Surrogate-model predictions for materials that may not exist (not first-principles results)

Crystal  Space group  Case  Method  IP [eV]
(101) tetragonal KGaTiO₄ surface  I4̄  from the bulk band edges  ML-DFT-HSE06  7.56
P2O5  Pnma  (011) surface, from the bulk band edges  ML-DFT-HSE06  11.42
(110) monoclinic Gd₃ScMo₂O₁₂ surface  Pc  from the bulk band edges  ML-DFT-HSE06  7.81
(101̄0) trigonal Sr₃Gd₃Ge₂SbO₁₄ surface  P321  from the bulk band edges  ML-DFT-HSE06  7.25